RbN3 (100) on GeSb2Te4 (0001) / ML-r2SCAN+rVV10 with HSE06 band edges / VBO (film − the substrate): -1.56 eV
ZnSe (110) on hexagonal ZnSe (10-10) / ML-r2SCAN+rVV10 with HSE06 band edges / VBO (film − the substrate): -0.05 eV
K2Te (111) on orthorhombic SrZrO3 (010) / ML-r2SCAN+rVV10 with HSE06 band edges / VBO (film − the substrate): 2.11 eV
Cu2SiS3 (010) on orthorhombic CsPbBr3 (010) / ML-r2SCAN+rVV10 with HSE06 band edges / VBO (film − the substrate): 0.16 eV
ZnTe (110) on Cs2HgO2 (101) / ML-r2SCAN+rVV10 with HSE06 band edges / VBO (film − the substrate): -0.92 eV
AlGaN2 (110) [wurtzite (10-10)] on Ba2ZnN2 (001) / ML-r2SCAN+rVV10 with HSE06 band edges / VBO (film − the substrate): -1.28 eV
P63mc BeO(11-20) on Fm-3m LiBr(100) / ML-r2SCAN+rVV10 with HSE06 band edges / VBO (film − the substrate): -1.98 eV
LiBr (110) on Ca2Si (011) / ML-r2SCAN+rVV10 with HSE06 band edges / VBO (film − the substrate): -4.57 eV
P4/nmm LaSF(001) on P4/nmm SmSF(001) / ML-r2SCAN+rVV10 with HSE06 band edges (remark: 4f levels left out) / VBO (film − the substrate): -0.19 eV
cubic CdSe (110) on Rb2TeCl6 (111) / ML-r2SCAN+rVV10 with HSE06 band edges / VBO (film − the substrate): 1.35 eV
Cmc21 Ge2ON2(110) on P63mc PbI2(0001) [4H polytype] / ML-r2SCAN+rVV10 with HSE06 band edges / VBO (film − the substrate): -0.62 eV
RbErO2 (0001) on Ge2Sb2Te5 (0001) / ML-r2SCAN+rVV10 with HSE06 band edges (remark: 4f levels left out) / VBO (film − the substrate): -0.24 eV